| crystal | space group | system | theory | result |
|---|---|---|---|---|
| (101̄7)-oriented rhombohedral Co₃Rh₃Zn surface | #166 | - | ML-r2SCAN | work function 4.82 eV |
| orthorhombic Sc₂CuNi₃ | #25 | - | ML-r2SCAN | shear modulus 37.1 GPa |
| hexagonal Zr | #194 | isolated Sb solute atom | ML-r2SCAN | heat of solution from its element -1.50 eV |
| PaTaBi6O14 | P21/c | - | ML-r2SCAN, quasi-harmonic to first order | mean linear thermal expansion at 300 K by r2SCAN 8.3 10⁻⁶/K |